Compound & Symmetry & Method & Optical absorption coefficient for vertical transitions at a wavelength of 589 nm [per μm] \\
\hline
GeKO5V & Pnma & ML-r2SCAN+U shifted to the HSE06 gap & 0.0 \\